Estimated by a model fitted to DFT

1. Si-I, Pt_Si-Ag_Si associate: ML-estimated HSE06 binding energy (positive if they attract) (Ag_Si(0) + Pt_Si(+1) → Ag_Si–Pt_Si(+1)) 1.46 eV
2. alpha-Al2O3, Si_Al-Be_Al associate: ML-predicted HSE06 binding energy (positive if they attract) (Be_Al(-1) + Si_Al(+1) → Be_Al–Si_Al(0)) 0.64 eV
3. HfO2 [Pca21], Lu on Hf's site next to Te on O's site: ML-HSE06 binding energy (positive if they attract) (Lu_Hf(-1) + Te_O(-2) → Lu_Hf–Te_O(-3)) 0.12 eV
4. wurtzite GaN [P63mc], V_Ga-Y_Ga associate: ML-predicted HSE06 binding energy (positive if they attract) (Y_Ga(0) + v_Ga(-1) → Y_Ga–v_Ga(-1)) 0.53 eV
5. HfZrO4 [Pc], La on Hf's site next to Mn on Hf's site, an ordered alloy: ML-predicted HSE06 binding energy (positive if they attract) (La_Hf(-1) + Mn_Hf(0) → La_Hf–Mn_Hf(-1)) 0.18 eV
6. 3C-SiC [F-43m], K_i-Cl_Si associate: ML-HSE06 binding energy (positive if they attract) (Cl_Si(+1) + K_i(+1) → Cl_Si–K_i(+2)) 0.21 eV
7. molybdenite (MoS2) [P63/mmc], Na_i-W_Mo associate: surrogate HSE06 binding energy (positive if they attract) (W_Mo(0) + Na_i(+1) → W_Mo–Na_i(+1)) -0.1 eV
8. bixbyite In2O3, Si_O-Mo_In associate: surrogate HSE06 binding energy (positive if they attract) (Mo_In(+3) + Si_O(+5) → Mo_In–Si_O(+8)) -3.5 eV
9. rutile SnO2 [P42/mnm], Mg on Sn's site next to Ta on Sn's site: ML-HSE06 binding energy (positive if they attract) (between neutral defects) 2.85 eV
10. wurtzite ZnO [P63mc], Be on Zn's site next to interstitial Li: ML-HSE06 binding energy (positive if they attract) (Fermi level at the conduction band's bottom) 0.21 eV
11. wurtzite AlN [P63mc], Mn_Al-Hf_Al associate: ML-estimated HSE06 binding energy (positive if they attract) (Hf_Al(+1) + Mn_Al(+2) → Hf_Al–Mn_Al(+3)) -1.06 eV
12. α-quartz GeO2 [P3121], Fe on Ge's site next to interstitial Be: surrogate HSE06 binding energy (positive if they attract) (Fermi level at mid-gap) 1.93 eV
13. monoclinic Ga2O3, V_Ga-La_Ga associate: ML-estimated HSE06 binding energy (positive if they attract) (between neutral defects) 1.34 eV
14. InGaZnO4 [P2/m], Sr_In-Hf_In associate, alloy with ordered site occupancy: surrogate HSE06 binding energy (positive if they attract) (between neutral defects) 3.01 eV
15. monoclinic ZrO2 [P21/c], Mn_Zr-Ga_Zr associate: estimated HSE06 binding energy (positive if they attract) (Ga_Zr(-1) + Mn_Zr(0) → Ga_Zr–Mn_Zr(-1)) 0.19 eV
16. beta-Si3N4, P_Si-Hf_Si associate: surrogate HSE06 binding energy (positive if they attract) (Hf_Si(0) + P_Si(+1) → Hf_Si–P_Si(+1)) 0.27 eV